Estimates for ideal, clean interfaces

P63/mmc Sr(0001)/Fddd RuGa2(010) stack | ML-r2SCAN+rVV10 (remark: this method failed a lab check: work of separation) | work of separation: 2.23 J m-2
P63mc CuI(10-10)/Fddd Sc2Te3(001) stack | ML-r2SCAN+rVV10 | work of separation: 0.32 J m-2
ThO2(110) (fluorite structure)–Cu(001) interface | ML-r2SCAN+rVV10 (remark: this method failed a lab check: a work of adhesion's change between two substrates) | work of separation: 1.03 J m-2
P4/mbm Ta3B2(111)/P-421m BaTe3(100) stack | ML-r2SCAN+rVV10 (remark: this method failed a lab check: work of separation) | work of separation: 2.57 J m-2
Fm-3m ScS(100)/C2/c GdNbO4(010) stack | ML-r2SCAN+rVV10 (remark: this method failed a lab check: work of separation) | work of separation: 1.67 J m-2
Fm-3m Al(100)/Pnma LaLuO3(100) stack | ML-r2SCAN+rVV10 (remark: this method failed a lab check: work of separation) | work of separation: 1.42 J m-2
Pmmn Cu3Ge(100)/Pna21 MgSiN2(100) stack | ML-r2SCAN+rVV10 (remark: this method failed a lab check: work of separation) | work of separation: 1.5 J m-2
R-3c LaCuO3(01-12)/I4/mmm WSi2(110) stack | ML-r2SCAN+rVV10 | work of separation: 4.35 J m-2
I4/mmm WSi2(001)/C2/m Sr2Ru3O10(100) stack | ML-r2SCAN+rVV10 | work of separation: 2.61 J m-2
Fd-3m ZnCr2O4(100) on P63mc InN(11-20) | ML-r2SCAN+rVV10 | work of separation: 2.28 J m-2
CaO(110) (rock salt structure)–TiN(001) interface | ML-r2SCAN+rVV10 (remark: this method failed a lab check: a work of adhesion's change between two substrates) | work of separation: 1.25 J m-2
KBr(001) (rock salt structure)–Pd(111) interface | ML-r2SCAN+rVV10 (remark: this method failed a lab check: a work of adhesion's change between two substrates) | work of separation: 0.59 J m-2
Pm-3m FeCo(110)/Fm-3m LaMg3(100) stack | ML-r2SCAN+rVV10 | work of separation: 2.78 J m-2
F-43m CuCl(100)/P63mc GaN(10-10) stack | ML-r2SCAN+rVV10 | work of separation: 0.92 J m-2
Im-3m Ta(110)/I4/mmm Sr4As2O(001) stack | ML-r2SCAN+rVV10 (remark: this method failed a lab check: work of separation) | work of separation: 1.48 J m-2
Pm-3m VTc(111)/R-3m Bi4Te3(10-14) stack | ML-r2SCAN+rVV10 (remark: this method failed a lab check: work of separation) | work of separation: 3.09 J m-2